{"compound": "YCu5 on InGaAs2(110)", "method": "ML-DFT-r2SCAN", "interfacial energy [J m⁻²]": 0.2}
{"compound": "Au5Sn on O-terminated diamond(110)", "method": "ML-DFT-r2SCAN", "interfacial energy [J m⁻²]": 1.9}
{"compound": "NiAs deposited on GaAs(001)", "method": "ML-DFT-r2SCAN", "interfacial energy [J m⁻²]": 1.0}
{"compound": "Os deposited on H-terminated diamond(111)", "method": "ML-DFT-r2SCAN", "interfacial energy [J m⁻²]": 2.6}
{"compound": "MgPd deposited on CdTe(110)", "method": "ML-DFT-r2SCAN", "interfacial energy [J m⁻²]": 0.4}
{"compound": "NbSi2 deposited on AlN(0001)", "method": "ML-DFT-r2SCAN", "interfacial energy [J m⁻²]": 2.7}
{"compound": "HfRh3 on c-BN(110)", "method": "ML-DFT-r2SCAN", "interfacial energy [J m⁻²]": 3.6}
{"compound": "VB deposited on Si(110), with Ag segregated at the interface", "method": "ML-DFT-r2SCAN", "interfacial energy [J m⁻²]": 1.8}